amorphous Si81Ti11Al8 oxynitride with 26% N by ML-r2SCAN (remark: a learned potential made the glass) => ΔE_form -2.38 eV/atom